Estimated by a model fitted to DFT

| crystal | method | remark | work of separation [J/m2] |
|---|---|---|---|
| NbPd3(001) [I4/mmm] grown on Ta2GaC(0001) [P63/mmc] | ML-estimated r²SCAN+rVV10 | - | 5.49 |
| Pd(001) on LaInO3(001) (orthorhombic perovskite type) | ML-estimated r²SCAN+rVV10 | this method failed a lab check: a work of adhesion's change between two substrates | 1.68 |
| LuS(100) [Fm-3m] grown on BaO2(001) [I4/mmm] | ML-estimated r²SCAN+rVV10 | this method failed a lab check: work of separation | 4.34 |
| Pm-3m LaAlO3(110) on Fm-3m ScN(100) | ML-estimated r²SCAN+rVV10 | - | 1.31 |
| Zr5Te4(110) [I4/m] grown on Ir(110) [Fm-3m] | ML-estimated r²SCAN+rVV10 | - | 3.02 |
| Cu2SnTe3(010) [Imm2] grown on CsPbBr3(100) [Pm-3m] | ML-estimated r²SCAN+rVV10 | this method failed a lab check: work of separation | 0.33 |
| NdZn(110) [Pm-3m] grown on ZrNi3(0001) [P63/mmc] | ML-estimated r²SCAN+rVV10 | - | 2.96 |
| NbIr3(100) [Pm-3m] grown on LaCuOS(101) [P4/nmm] | ML-estimated r²SCAN+rVV10 | this method failed a lab check: work of separation | 2.39 |
| HfO2(111) [Fm-3m] grown on K2UO4(001) [I4/mmm] | ML-estimated r²SCAN+rVV10 | - | 0.43 |
| LaSF(101) [P4/nmm] grown on MgO(100) [Fm-3m] | ML-estimated r²SCAN+rVV10 | - | 0.5 |
| ErMg(110) [Pm-3m] grown on MgH2(110) [P42/mnm] | ML-estimated r²SCAN+rVV10 | this method failed a lab check: work of separation | 1.45 |
| Sc3InN(110) [Pm-3m] grown on TaN(100) [Fm-3m] | ML-estimated r²SCAN+rVV10 | - | 1.97 |
| Sb2Se3(101) [Pnma] grown on PbTiO3(100) [P4mm] | ML-estimated r²SCAN+rVV10 | - | 0.32 |
| IrO2(100) [P42/mnm] grown on HgCdTe2(001) [P-4m2] [zincblende (100)] | ML-estimated r²SCAN+rVV10 | this method failed a lab check: work of separation | 0.69 |
| ScS(100) [Fm-3m] grown on AgGaTe2(110) [I-42d] | ML-estimated r²SCAN+rVV10 | this method failed a lab check: work of separation | 0.7 |
| Ni3C(01-12) [R-3c] grown on Bi(01-12) [R-3m] | ML-estimated r²SCAN+rVV10 | - | 2.44 |